Machine-learning estimates, not calculations

According to estimated HSE06, As substituting for O next to Sn on the Al sublattice in α-Al2O3 (remark: shallow levels aren't counted) has a ε(+3/+2) above the valence band maximum of 1.27 eV.